Calculated results with some random noise added

At the approximate HSE06 level, a complex of La on the Hf site and Y replacing a Hf atom in polar orthorhombic HfO2 shows a binding energy (positive if they attract) (La_Hf(-1) + Y_Hf(-1) → La_Hf–Y_Hf(-2)) of -0.4 eV.
According to approximate HSE06, B on Si's site next to a vacancy of Si in 3C-SiC (remark: B_Si–v_Si can rearrange into a lower defect; v_Si can rearrange into a lower defect) has a pair binding energy for a Fermi level at the conduction band's bottom of -0.15 eV.